| compound | space group | theory | CBM effective mass [m₀] |
|---|---|---|---|
| La3Cu3Sn3O10 | Pc, No. 7 | ML-r2SCAN+U | 0.81 |